# Approximate values from a learned model for known or invented materials (not simulated directly)

Calculations on YNi₂In₃ (#63) with ML-r2SCAN yield a bulk modulus of elasticity of 91 GPa.
With ML-r2SCAN, we obtain for CaDy₃ReO₉ (#20) an elastic constant C12 of 87 GPa.
With ML-r2SCAN, we obtain for CaY₂TiBiAs₃O₁₅ (#49) an estimated hydrostatic deformation potential of the lowest direct gap (dE/d ln V) of -1.03 eV.
Calculations on Ni₂Te₃O₈ (#15) (temperature: 300 K) with ML-r2SCAN+U yield a phonon thermal diffusivity of 1.55 mm²/s.